CdSe/Si0.875Sn0.125 on Si0.75Ge0.25(001) | ML-HSE06 with spin–orbit coupling (remark: this method failed a lab check) | valence band offset Ev(CdSe) − Ev(Si0.875Sn0.125) -0.71 eV
Hg0.0625Cd0.0625Mg0.875S/Hg0.25Mg0.75S on GaAs(001) | ML-HSE06 with spin–orbit coupling (remark: this method failed a lab check) | valence band offset Ev(Hg0.0625Cd0.0625Mg0.875S) − Ev(Hg0.25Mg0.75S) -0.32 eV
junction between In0.125Al0.5625Ga0.3125Sb and In0.1875Ga0.8125As0.25Sb0.75 on a (001) InAs substrate | ML-HSE06 with spin–orbit coupling (remark: this method failed a lab check) | valence band offset Ev(In0.125Al0.5625Ga0.3125Sb) − Ev(In0.1875Ga0.8125As0.25Sb0.75) -0.09 eV
Al0.3125Ga0.6875Sb/In0.8125Ga0.1875As0.8125P0.1875 on InAs(110) | ML-HSE06 with spin–orbit coupling (remark: this method failed a lab check) | valence band offset Ev(Al0.3125Ga0.6875Sb) − Ev(In0.8125Ga0.1875As0.8125P0.1875) 0.52 eV
Ge/In0.0625Al0.4375Ga0.5As on GaAs(001) | ML-HSE06 with spin–orbit coupling (remark: this method failed a lab check) | valence band offset Ev(Ge) − Ev(In0.0625Al0.4375Ga0.5As) 0.81 eV
junction between Al0.6875In0.3125As and AlSb0.8125As0.1875 on a (001) In0.375Ga0.625As substrate | ML-HSE06 with spin–orbit coupling (remark: this method failed a lab check) | valence band offset Ev(In0.3125Al0.6875As) − Ev(AlAs0.1875Sb0.8125) -0.76 eV
junction between Ge0.25Si0.75 and Ge0.5Si0.5 on a (001) Si substrate | ML-HSE06 with spin–orbit coupling (remark: this method failed a lab check) | valence band offset Ev(Si0.75Ge0.25) − Ev(Si0.5Ge0.5) -0.26 eV
junction between GaP0.9375As0.0625 and GaAs on a (001) AlAs0.875Sb0.125 substrate | ML-HSE06 with spin–orbit coupling (remark: this method failed a lab check) | valence band offset Ev(GaAs0.0625P0.9375) − Ev(GaAs) -0.22 eV
junction between Ga0.9375Al0.0625Sb and GaP0.625As0.375 on a (001) GaAs substrate | ML-HSE06 with spin–orbit coupling (remark: this method failed a lab check) | valence band offset Ev(Al0.0625Ga0.9375Sb) − Ev(GaAs0.375P0.625) 1.26 eV
In0.5625Ga0.4375As/In0.3125Al0.625Ga0.0625As on InP(001) | ML-HSE06 with spin–orbit coupling (remark: this method failed a lab check) | valence band offset Ev(In0.5625Ga0.4375As) − Ev(In0.3125Al0.625Ga0.0625As) 0.27 eV
In0.5625Ga0.4375As/Zn0.5Mg0.5Se0.6875Te0.3125 on In0.8125Ga0.1875As0.3125P0.6875(110) | ML-HSE06 with spin–orbit coupling (remark: this method failed a lab check) | valence band offset Ev(In0.5625Ga0.4375As) − Ev(Zn0.5Mg0.5Se0.6875Te0.3125) 0.85 eV
junction between Si0.8125Ge0.15625Sn0.03125 and Si on a (001) Si0.5Ge0.5 substrate | ML-HSE06 with spin–orbit coupling (remark: this method failed a lab check) | valence band offset Ev(Si0.8125Ge0.15625Sn0.03125) − Ev(Si) 0.11 eV